According to ML-r2SCAN+rVV10, Ag3BiBr6 (P2_1/c) has a predicted direct band gap deformation potential ∂Eg,dir/∂ln V of 0.66 eV.
According to ML-r2SCAN, HMgPRa (P3m1) has a predicted direct band gap deformation potential ∂Eg,dir/∂ln V of -0.48 eV.
According to ML-r2SCAN+rVV10, CaCuSbTe3 (P2_1/m) has a predicted direct band gap deformation potential ∂Eg,dir/∂ln V of -2.95 eV.
According to ML-r2SCAN, Mg5V3O12Cl (P3) has a predicted direct band gap deformation potential ∂Eg,dir/∂ln V of -0.71 eV.
According to ML-r2SCAN+rVV10, Bi2OSr2Zn2 (P6_3/mmc) has a predicted direct band gap deformation potential ∂Eg,dir/∂ln V of -3.88 eV.
According to ML-r2SCAN, K6Nb3Ni8O28Sm3Sr6 (C2) (remark: 4f levels left out) has a predicted direct band gap deformation potential ∂Eg,dir/∂ln V of 2.08 eV.
According to ML-r2SCAN+rVV10, GePS (Pnna) has a predicted direct band gap deformation potential ∂Eg,dir/∂ln V of 1.22 eV.
At the ML-r2SCAN+rVV10 level, Ge3Te5Zn2 (R3m) shows a predicted direct band gap deformation potential ∂Eg,dir/∂ln V of 1.15 eV.
According to ML-r2SCAN+rVV10, PScSe3Te (P-1) has a predicted direct band gap deformation potential ∂Eg,dir/∂ln V of 1.65 eV.
According to ML-r2SCAN, CuO6SZn2 (C2/c) has a predicted direct band gap deformation potential ∂Eg,dir/∂ln V of -0.38 eV.
At the ML-r2SCAN+U level, Co3O14P2Ra3Te (P321) shows a predicted direct band gap deformation potential ∂Eg,dir/∂ln V of -1.76 eV.
At the ML-r2SCAN level, Ca2HfO9Sb2 (Cc) shows a predicted direct band gap deformation potential ∂Eg,dir/∂ln V of -6.95 eV.
At the ML-r2SCAN+U level, B4FeMg3O36Si4Y12 (Pm) shows a predicted direct band gap deformation potential ∂Eg,dir/∂ln V of 1.51 eV.
At the ML-r2SCAN+rVV10 level, CsZnBrCl2 (Pnma) shows a predicted direct band gap deformation potential ∂Eg,dir/∂ln V of -0.60 eV.
According to ML-r2SCAN+U, NiInCrF6 (C2) has a predicted direct band gap deformation potential ∂Eg,dir/∂ln V of 3.24 eV.
According to ML-r2SCAN, IrO4Sr (P-1) has a predicted direct band gap deformation potential ∂Eg,dir/∂ln V of 0.43 eV.